Task: estimate the ML-r2SCAN result for the (10-11) surface of Th3Co13B2 [P6/mmm].
Answer: E_vac − EF 3.79 eV

Task: estimate the ML-r2SCAN result for a (001)-oriented surface of copper germanide (CuGe) [No. 141].
Answer: E_vac − EF 4.55 eV

Q: What does ML-r²SCAN+rVV10 give for a (100)-oriented surface of silver platinum oxide (AgPtO₃) [No. 227]?
A: The E_vac − EF is 6.02 eV.

Task: estimate the ML-PBEsol result for the (10-11) surface of Ti3SnN2 [P63/mmc].
Answer: E_vac − EF 3.66 eV